# A fitted model's guesses (not simulated directly)

Crystal	Space group	Theory	ε″ (interband, 0.5 eV)
Ru3V2Sc	P4/mmm	ML-r2SCAN	55
AuNb4Ti4	I4/mmm	ML-r2SCAN	117
Ca8AlGa	P-421m	ML-r²SCAN+rVV10	75
LiCe2Br8	C2/m	ML-r²SCAN+rVV10	0.9